Task: estimate the ML-DFT (r2SCAN) result for Sr2MnCoO2Se2 (P3m1) (at 300 K).
Answer: monoisotopic lattice thermal conductivity 5 W/m·K

Q: What does ML-DFT (r2SCAN) give for AsCsRa (F-43m) (T/K = 300)?
A: The monoisotopic lattice thermal conductivity is 1.2 W/m·K.

Q: What does ML-DFT (r2SCAN) give for Cr2MnSSe3 (Cm)?
A: The average lattice thermal conductivity κ_L at 300 K without isotope scattering (Boltzmann transport equation, r2SCAN) is 4 W/m·K.

Task: estimate the ML-r2SCAN+rVV10 result for CSc4Se4Te3 (P2/m).
Answer: average lattice thermal conductivity κ_L at 300 K without isotope scattering (Boltzmann transport equation, r2SCAN) 2.5 W/m·K

Task: estimate the ML-r2SCAN+U+rVV10 result for Cl2I2MgNi (Pnnm) (T/K = 300).
Answer: monoisotopic lattice thermal conductivity 2.9 W/m·K

Q: What does ML-DFT (r2SCAN) give for O8RhSr4Ta (Cmmm) (T/K = 300)?
A: The monoisotopic lattice thermal conductivity is 3.0 W/m·K.

Task: estimate the ML-DFT (r2SCAN) result for BaKO4Ta (Pnma).
Answer: average lattice thermal conductivity κ_L at 300 K without isotope scattering (Boltzmann transport equation, r2SCAN) 1.2 W/m·K

Task: estimate the ML-DFT (r2SCAN) result for MgO6PdSr3 (Pnnm) (T/K = 300).
Answer: monoisotopic lattice thermal conductivity 5 W/m·K

Task: estimate the ML-DFT (r2SCAN) result for C14H13N5O5 (P-1) (temperature: 300).
Answer: average lattice thermal conductivity κ_L at 300 K without isotope scattering (Boltzmann transport equation, r2SCAN) 1.5 W/m·K

Task: estimate the ML-DFT (r2SCAN) result for ZnMn2SnN4 (Pmn21) (temperature: 300).
Answer: average lattice thermal conductivity κ_L at 300 K without isotope scattering (Boltzmann transport equation, r2SCAN) 23 W/m·K

Q: What does ML-DFT (r2SCAN) give for AlNaO6Si2 (C2/c) (T/K = 300)?
A: The monoisotopic lattice thermal conductivity is 9 W/m·K.

Task: estimate the ML-DFT (r2SCAN) result for Mg2Ge (P6222) (at 300 K).
Answer: monoisotopic lattice thermal conductivity 4 W/m·K